Surrogate-model predictions

estimated r²SCAN+rVV10 run on hexagonal SrCuAs(10-10) deposited on kesterite-type Cu2ZnGeTe4(001) finished: ideal work of separation = 1.35 J/m²
estimated r²SCAN+rVV10 run on trigonal SiTe2(10-10) deposited on body-centered cubic Ta(100) finished: ideal work of separation = 3.5 J/m²
estimated r²SCAN+rVV10 run on orthorhombic MgGeN2(100) deposited on monoclinic HgCdO2(11-1) finished: ideal work of separation = 1.46 J/m²
estimated r²SCAN+rVV10 run on I4/mmm In(001) on C2/m NbTe2(10-1) finished: ideal work of separation = 0.59 J/m²
estimated r²SCAN+rVV10 run on C49 ZrSi2(021) deposited on tetragonal MnGa(001) finished: ideal work of separation = 3.18 J/m²
estimated r²SCAN+rVV10 run on cubic GaN(100) deposited on tetragonal BaTiO3(100) finished: ideal work of separation = 2.06 J/m²
estimated r²SCAN+rVV10 run on cubic HfRu(100) deposited on tetragonal TiH2(101) finished: ideal work of separation = 3.52 J/m²
estimated r²SCAN+rVV10 run on Pm-3m YbHg(100) on Pna21 ZnCl2(100) (remark: this method failed a lab check: work of separation) finished: ideal work of separation = 1.75 J/m²
estimated r²SCAN+rVV10 run on L12 NbRh3(111) deposited on rhombohedral RbHoSe2(10-14) (remark: this method failed a lab check: work of separation) finished: ideal work of separation = 1.5 J/m²
estimated r²SCAN+rVV10 run on Pm-3m ScAl3(110) on F-43m AgI(110) (remark: this method failed a lab check: work of separation) finished: ideal work of separation = 1.2 J/m²
estimated r²SCAN+rVV10 run on antifluorite Rh2P(110) deposited on orthorhombic Ni2Si(101) finished: ideal work of separation = 3.63 J/m²
estimated r²SCAN+rVV10 run on orthorhombic Ti9Se2(010) deposited on tetragonal Nb5Si3(100) finished: ideal work of separation = 2.83 J/m²